Properties predicted by machine learning for possibly hypothetical materials:

monolayer TiS3 on Sn(100); ML-r2SCAN+rVV10 with HSE06 band edges (remark: this method failed a lab check); E_c − E_F at the interface 0.23 eV
monolayer MoSi2N4 on Ni(111); ML-r2SCAN+rVV10 with HSE06 band edges (remark: this method failed a lab check); E_c − E_F at the interface 0.23 eV
monolayer ZrSe3 on Ag(110); ML-r2SCAN+rVV10 with HSE06 band edges (remark: this method failed a lab check); E_c − E_F at the interface 0.32 eV
TaS2–single-layer BiOCl interface; ML-r2SCAN+rVV10 with HSE06 band edges (remark: this method failed a lab check); E_c − E_F at the interface 1.42 eV